Estimated by a model fitted to DFT

Q: What does ML-estimated r2SCAN+rVV10 give for P63/mmc Ti2AlC(0001) on P-4m2 AlInP2(100) [zincblende (110)] (remark: this method failed a lab check: work of separation)?
A: The separation work is 3.02 J m-2.

Q: What does ML-estimated r2SCAN+rVV10 give for FeCo(110) deposited on TiAl3(001)?
A: The separation work is 4.33 J m-2.

Task: estimate the ML-estimated r2SCAN+rVV10 result for P42/mnm MgF2(100) on P-3m1 BaMg2As2(10-11).
Answer: separation work 0.47 J m-2

Task: estimate the ML-estimated r2SCAN+rVV10 result for LaNi2(111) deposited on Cr3C(010).
Answer: separation work 3.57 J m-2

Q: What does ML-estimated r2SCAN+rVV10 give for Ir(001) on CaWO4(112) (remark: this method failed a lab check: a work of adhesion's change between two substrates)?
A: The ideal work of separation (W_sep) is 0.99 J m-2.

Q: What does ML-estimated r2SCAN+rVV10 give for TiSi2(010) (Cmcm) deposited on ScAlN2(100) [wurtzite (11-20)] (remark: this method failed a lab check: work of separation)?
A: The separation work is 2.07 J m-2.

Q: What does ML-estimated r2SCAN+rVV10 give for Na(111) deposited on PtAl(111)?
A: The separation work is 1.65 J m-2.

Task: estimate the ML-estimated r2SCAN+rVV10 result for RuB2(100) deposited on Rh(111).
Answer: separation work 4.62 J m-2

Q: What does ML-estimated r2SCAN+rVV10 give for Ni(111) on B-terminated MgB2(0001) (remark: this method has passed no lab check, and failed one on pairs that react)?
A: The ideal work of separation (W_sep) is 5.08 J m-2.

Q: What does ML-estimated r2SCAN+rVV10 give for HoTl(100) deposited on LiAlSi(100) (remark: this method failed a lab check: work of separation)?
A: The separation work is 2.56 J m-2.

Task: estimate the ML-estimated r2SCAN+rVV10 result for Fm-3m LaSe(100) on P6/mmm ZrB2(0001).
Answer: separation work 2.72 J m-2

Q: What does ML-estimated r2SCAN+rVV10 give for LuIr2(100) deposited on cubic CuI(100) (remark: this method failed a lab check: work of separation)?
A: The separation work is 1.59 J m-2.